Surrogate-model predictions

NiAl(110) in contact with Mo$_2$C(110) (ζ-Fe2N structure) by surrogate r2SCAN+rVV10 (remark: this method has passed no lab check, and failed one on pairs that react) -> interfacial work of separation 3.4 J m-2